Within ML-hybrid DFT (HSE06), the (010) facet of Ca4Cd5O9 (space group Pmc21) (from the bulk band edges) is found to have an ionization potential (IP) of 6.1 eV.
The (11-29) surface of GeSb2Se4 (space group R-3m) (from the bulk band edges) was studied in ML-r2SCAN+rVV10, where its ionization potential (IP) equals 4.6 eV.
The (10-11) facet of SrZn2As2 (space group P-3m1) (from the bulk band edges) was studied in ML-r2SCAN+rVV10, where its ionization potential (IP) equals 3.8 eV.
Within ML-hybrid DFT (HSE06), the (100) facet of LiSrBO3 (space group P21/c) (from the bulk band edges) is found to have an ionization potential (IP) of 6.8 eV.
The (001) facet of Ba7Nd4MgSb4O24 (space group P-42m) (from the bulk band edges) was studied in ML-hybrid DFT (HSE06) (remark: 4f levels left out), where its ionization potential (IP) equals 5.2 eV.
The (100) facet of MgVF5 (space group P21/c) (from the bulk band edges) was studied in ML-hybrid DFT (HSE06), where its ionization potential (IP) equals 8.2 eV.
The (001) surface of Li5CrO4 (space group P2/m) (from the bulk band edges) was studied in ML-hybrid DFT (HSE06), where its ionization potential (IP) equals 4.1 eV.
Within ML-r2SCAN+U+rVV10, the (110) surface of ZrH4VPO4·H2O (space group Pmn21) (from the bulk band edges) is found to have an ionization potential (IP) of 4.2 eV.
The (110) facet of YNiAs (space group F-43m) (from the bulk band edges) was studied in ML-DFT (r2SCAN), where its ionization potential (IP) equals 3.4 eV.
Within ML-DFT (r2SCAN), the (112) facet of strontium stannate (space group Cmcm) (from the bulk band edges) is found to have an ionization potential (IP) of 5.5 eV.
The (111) facet of Sr2TiMnO6 (space group P41212) (from the bulk band edges) was studied in ML-hybrid DFT (HSE06), where its ionization potential (IP) equals 6.5 eV.
Within ML-DFT (r2SCAN), the (100) surface of KAm3V6Cd4O24 (space group P-1) (from the bulk band edges) is found to have an ionization potential (IP) of 5.4 eV.
Within ML-hybrid DFT (HSE06), the (0001) facet of Eu2H3Br (space group P-3m1) (from the bulk band edges) is found to have an ionization potential (IP) of 4.1 eV.
The (10-10) surface of YAg3Si2O7 (space group P63/m) (from the bulk band edges) was studied in ML-r2SCAN+U, where its ionization potential (IP) equals 6.2 eV.
Within ML-hybrid DFT (HSE06), the (0001) surface of VS2 (space group P63/mmc) (from the bulk band edges) is found to have an ionization potential (IP) of 6.4 eV.
Within ML-DFT (r2SCAN), the (0001) surface of Bi2Se2S (space group P-3m1) (from the bulk band edges) is found to have an ionization potential (IP) of 5.8 eV.